Estimates, from a fitted model

Columns: ML-estimated band gap energy [electron volts]; ML-estimated bulk modulus K [gigapascals]; ML-estimated shear modulus [GPa]; ML-estimated melting temperature [kelvin]
Cu2In2S2Sr, 1.08, 50, 26.9, 1032
Bi2Te0.98Se2.02, 0.24, 42, 20.1, 944
SnS0.84Se0.16, 1.04, 36, 21.0, 1044
CsRb2P, 1.05, 16, 6.3, 800
CsErS1.96O0.04, 3.71, 48, 28.5, 1840
Pc Ga4GeO7, 4.51, 100, 42.4, 1613
Cs3Sb0.5Bi1.5Cl9, 2.91, 14, 7.6, 928
FeAgSe1.97Te0.03, 0.33, 43, 13.4, 988